To the reader: each result here is what a machine-learned model estimates the named functional would give, not a calculation or measurement. Some random noise has been added.

Next is Os(0001) on C-terminated WC(0001) with N at 0.31 monolayer coverage where the two meet (remark: this method has passed no lab check, and failed one on pairs that react), where surrogate r2SCAN+rVV10 puts the work of adhesion (energy per area to part the interface into relaxed surfaces, leaving the impurity where the energy is lower) at 4.62 J m⁻².
For the Mo(110)-on-TaN-terminated Ta2N(10-11) interface carrying 1.1e15 S atoms per square centimetre (remark: this method has passed no lab check, and failed one on pairs that react), we find the surrogate r2SCAN+rVV10 work of separation after relaxation to be 1.6 J m⁻².
When the Pt(111)/B-terminated ReB2(0001) interface with H at a dose of 9.8e14 cm^-2 (remark: this method has passed no lab check, and failed one on pairs that react) is treated with surrogate r2SCAN+rVV10, the relaxed separation energy per unit area is 2.5 J m⁻².
Density functional theory with surrogate r2SCAN+rVV10 puts the relaxed separation work (lower of the values for leaving the impurity on the film or on the substrate) for Bi(0001) in contact with Ti2N(101) across an interface containing H at 2.6 atoms per nm² (remark: this method has passed no lab check, and failed one on pairs that react) at about 1.6 J m⁻².
Q: What is the surrogate r2SCAN+rVV10 relaxed separation work for an overlayer of Au(111) on WB(112) with 2.6 atoms of Mn per square nanometre at the buried interface (remark: this method has passed no lab check, and failed one on pairs that react)? A: about 2.7 J m⁻².
The surrogate r2SCAN+rVV10 data give the relaxed film-substrate work of separation for NbN(110) covered first with N at an areal density of 8.3 nm^-2 and then with Cr(110) (remark: this method has passed no lab check, and failed one on pairs that react) as 2.9 J m⁻².
What does surrogate r2SCAN+rVV10 give for the relaxed interfacial work of separation of TiN(001) on Hf-terminated SrHfO3(101) with F at a coverage of 0.31 ML between them (remark: this method failed a lab check: a work of adhesion's change between two substrates)? 1.5 J m⁻².
Here the interfacial work of separation (both surfaces relaxed, impurity retained by the one that binds it more strongly) for the Sc(0001)/Si2N2O(110) boundary decorated with P at 10.9 atoms per nm² (remark: not checked against measurements) is given by surrogate DFT-r2SCAN as about 1.2 J m⁻².
For the Cr(110)/VN(110) interface with 0.42 ML of Cl (remark: this method has passed no lab check, and failed one on pairs that react), the work of separation after relaxation at the surrogate r2SCAN+rVV10 level of theory is about 0.84 J m⁻².
The predicted relaxed work of separation for Ni(111) on corundum-type Al2O3(11-20) with C impurities at 1.1e15 cm⁻² where the two meet (remark: not checked against measurements), using surrogate DFT-r2SCAN, is about 0.2 J m⁻².
In surrogate r2SCAN+rVV10, the relaxed work of separation associated with the Ag(111)-on-W-terminated WC(0001) interface carrying O at 9.8 atoms per nm² (remark: this method has passed no lab check, and failed one on pairs that react) is 0.9 J m⁻².
The entry for the Rh(001)/B-terminated NbB2(0001) boundary decorated with an amount of B equivalent to 0.56 ML (remark: not checked against measurements) records the surrogate DFT-r2SCAN work of adhesion (energy per area to part the interface into relaxed surfaces, leaving the impurity where the energy is lower) as 2.4 J m⁻².
